Properties predicted by machine learning for materials that may not exist (not calculations):

According to ML-DFT (r2SCAN), Ta4Ho2W3 [No. 164] has a C33 of 206 GPa.

According to ML-DFT (r2SCAN), TbCuPb [No. 115] has a C33 of 128 GPa.